Machine-learning estimates for real and hypothetical materials

According to ML-r2SCAN meta-GGA, Mg3Rh4Sb4 in Pmmm, #47 has an absorption of a small sphere in water (400 to 700 nm) of 18.4 μm²/μm³.
According to ML-r2SCAN meta-GGA, La2PtIrGa in P4/nmm, #129 has an absorption of a small sphere in water (400 to 700 nm) of 15.4 μm²/μm³.
At the ML-r2SCAN meta-GGA level, Mg2NbCd6Cu3Pt20 in I4/mmm, #139 shows an absorption of a small sphere in water (400 to 700 nm) of 13.9 μm²/μm³.
At the ML-r2SCAN meta-GGA level, Ca3La3Ni4 in Amm2 shows an absorption of a small sphere in water (400 to 700 nm) of 18.9 μm²/μm³.
At the ML-r2SCAN meta-GGA level, SrMg9Ga3 in C2/m shows an absorption of a small sphere in water (400 to 700 nm) of 9.5 μm²/μm³.
According to ML-r2SCAN meta-GGA, CrSn2 in Cmmm, #65 has an absorption of a small sphere in water (400 to 700 nm) of 11.0 μm²/μm³.
According to ML-r2SCAN meta-GGA, Al4AgIr4W4S3 in P4mm, #99 has an absorption of a small sphere in water (400 to 700 nm) of 10.3 μm²/μm³.
According to ML-r2SCAN meta-GGA, ScMgRhMn in F-43m, #216 has an absorption of a small sphere in water (400 to 700 nm) of 19.3 μm²/μm³.
At the ML-r2SCAN meta-GGA level, Y2RuAl3 in P63/mmc shows an absorption of a small sphere in water (400 to 700 nm) of 14.0 μm²/μm³.
At the ML-r2SCAN meta-GGA level, Pu2CoCu2NiSn2 in Cmm2, #35 shows an absorption of a small sphere in water (400 to 700 nm) of 15.5 μm²/μm³.
According to ML-r2SCAN meta-GGA, AuGa4Al15 in P4/mmm has an absorption of a small sphere in water (400 to 700 nm) of 2.99 μm²/μm³.
At the ML-r2SCAN meta-GGA level, Zr5In3 in Fmmm, #69 shows an absorption of a small sphere in water (400 to 700 nm) of 15.0 μm²/μm³.